Rough figures, taken from calculations and perturbed at random.

The E_b (> 0 is attractive) for O_N (q = -3) + Si_N (q = -1) → (O_N–Si_N) (q = -4) obtained with approximate PBE0 for O on N's site next to Si on N's site in β-Si3N4 (P63/m) (remark: some electrons of O_N–Si_N(-4) may be the host's own; O_N–Si_N(-4) may not be converged; the host may rearrange around O_N(-3); some electrons of O_N(-3) may be the host's own) is about -0.46 eV.
Approximate r2SCAN | vacancy-mediated gallium diffusion on the silver sublattice in Ag | migration barrier for 3D percolation | about 1.0 eV
[approximate r2SCAN] The E(solute at interface) − E(solute in bulk InP) for Se substituting for As or P at the In0.5Al0.5As/InP(001) interface (sheet concentration of 0.72×10¹⁴ atoms/cm²) is about 0.0 eV.
Density functional theory with approximate HSE06 puts the E_b (> 0 is attractive) for neutral defects for nitrogen on the oxygen site neighboring aluminum on the tin site (N_O–Al_Sn) in rutile SnO2 (P42/mnm) (remark: the host may rearrange around Al_Sn–N_O(0)) at about 0.52 eV.
In the approximate HSE06+SOC description of the junction between AlGaN (93.75% Al) and GaN, coherently strained to (0001)-oriented GaN (remark: this method failed a lab check: barrier for holes), the valence band lineup (first layer measured from the second layer) is about -0.46 eV.
For reference, the approximate r2SCAN+rVV10 with HSE06 band edges conduction band lineup (top layer measured from the bottom layer) for CdBr2/WSi2N4 bilayer is about -0.9 eV.
With the approximate HSE06 functional, the E_CBM - E(1+/2+) for zirconium on the hafnium site neighboring aluminum on the hafnium site (Zr_Hf–Al_Hf) in ferroelectric orthorhombic HfO2 (remark: the host may rearrange around Al_Hf–Zr_Hf(+2)) works out to about 5.44 eV.
